Crystal  Space group  Functional  Hydrostatic bulk modulus [GPa]
Cu₃ZnAl₂  P4/mmm, no. 123  ML-DFT (r2SCAN)  136
BaIrGa₄  Pmma, no. 51  ML-DFT (r2SCAN)  58